ML estimates for known or invented materials (not calculations)

Crystal & Space group & Method & Rms Fermi velocity [×10⁵ m/s] \\
\hline
ScY3As4 & P2/c & ML-r²SCAN & 5.83 \\
VLa3 & Pm-3m & ML-r²SCAN & 3.26 \\
TiPd4Sr2Sb3 & P-4m2 & ML-r²SCAN & 3.36 \\
W2Pt3Ru3Cr3Ta & Imm2 & ML-r²SCAN & 2.79 \\
PtCSi & P4/nmm & ML-r²SCAN & 6.29 \\
Zn6AgNb & C2/m & ML-r²SCAN & 5.53 \\
GaIr4Ba2Ge3 & P-4m2 & ML-r²SCAN & 4.81 \\
SbMgPtO6 & P4_2nm & ML-r²SCAN & 1.02 \\
GaNiCa & Pnma & ML-r²SCAN & 4.24 \\
Ga3ZnIr4Y2 & P-4m2 & ML-r²SCAN & 5.02 \\
Rh3PdIr3Zn2Y5 & Pmmn & ML-r²SCAN & 3.79 \\
BaNIn3 & Pm-3m & ML-r²SCAN & 6.11 \\